Estimates for ideal, clean interfaces

{"formula": "Au(001) coating on fluorite-type CoSi₂(111)", "xc": "estimated r2SCAN+rVV10", "remark": "this method has passed no lab check, and failed one on pairs that react", "separation work [J/m²]": 2.7}
{"formula": "Mg(101̄0) covered by Hf₃Ge(110)", "xc": "estimated r2SCAN+rVV10", "ideal work of separation (W_sep) [J/m²]": 2.4}
{"formula": "CaGeN₂(110) covered by ThTe(110)", "xc": "estimated r2SCAN+rVV10", "remark": "this method failed a lab check: work of separation", "ideal work of separation (W_sep) [J/m²]": 2.1}
{"formula": "Sc₅Si₃(101̄0) covered by Al(111)", "xc": "estimated r2SCAN+rVV10", "ideal work of separation (W_sep) [J/m²]": 2.5}